Estimated by a model fitted to DFT

estimated r2SCAN+rVV10 run on P63/mmc Ru(10-10) on C2/c LiTa3O8(010) (remark: this method failed a lab check: work of separation) finished: W_sep = 1.8 J m⁻²
estimated r2SCAN+rVV10 run on β-Co(100) grown on trigonal Pd3P2S8(0001) (remark: this method failed a lab check: work of separation) finished: W_sep = 1 J m⁻²
estimated r2SCAN+rVV10 run on β-Ta2N(0001) grown on cubic InSb(111)A (remark: this method failed a lab check: work of separation) finished: W_sep = 2.9 J m⁻²
estimated r2SCAN+rVV10 run on tetragonal Ta2Se(001) grown on tetragonal Hf5Te4(110) finished: W_sep = 0.6 J m⁻²